Throughout this document, values are a machine-learned model's estimates of what the named functional would produce, not calculations or measurements. Some random noise has been added.

Result for the selenium-on-Si substitution located at the Si(100)/YAs (rock salt) boundary (remark: an idealized interface), ML-predicted r2SCAN meta-GGA level, energy of segregation (dopant at the optimal interface site minus dopant in the semiconductor): about -2.94 eV.
The ML-predicted r²SCAN+rVV10 result for the work of separation of Al(111) on ε-TaN-type TaN(112̄0) with nitrogen at an areal density of 6.1 nm^-2 trapped beneath the film (remark: this method has passed no lab check, and failed one on pairs that react) is 2.2 J m-2.
For reference, the ML-predicted HSE06 hybrid DFT pairing energy for neutral pair from neutral constituents (energy released on pairing) for a defect pair of interstitial aluminum and interstitial gold in β-Si3N4 (#176) is about 2.4 eV.
The table lists the ML-predicted HSE06 hybrid DFT total binding energy (energy released on assembling the neutral cluster from isolated neutral defects) for a vacancy with one Te and three Sn on neighbouring lattice sites in elemental silicon as about 5.2 eV.
The ML-predicted HSE06 hybrid DFT data give the pair binding energy for neutral defects (> 0 is attractive) for a vacancy–manganese defect pair (V_Ga–Mn_i) in gallium antimonide-I as 3.1 eV.
The ML-predicted HSE06 hybrid DFT functional places the binding energy of the complex (neutral defects, energy released on pairing) for As on Sn's site next to Cu on Sn's site in rutile SnO2 (P42/mnm) at 2.1 eV.
Q: What is the ML-predicted HSE06 hybrid DFT pair binding energy (energy cost of separating the pair) for neutral defects for a palladium–nickel defect pair (Pdᵢ–Ni_Si) in zinc blende SiGe (ordered alloy structure)? A: 1.6 eV.
ML-predicted r2SCAN meta-GGA | a single chromium interstitial located at the Si(100)/TaB₂ boundary (remark: an idealized interface) | dopant segregation energy | about -2.2 eV
[ML-predicted r²SCAN+rVV10] The interfacial work of separation for Ag(001) on WO₂(111) with 9.1 atoms/nm² of hydrogen where the two meet (remark: this method has passed no lab check, and failed one on pairs that react) is about 1.0 J m-2.
